Machine-learning estimates, not calculations

{"formula": "CuAu-I ordered InGaAs2", "sg": "P-4m2", "case": "nearest-neighbour pair of the Si_In substitutional defect and Be substituting for In, an ordered alloy", "xc": "surrogate HSE06", "pair binding energy at total charge 0 [eV]": 0.17}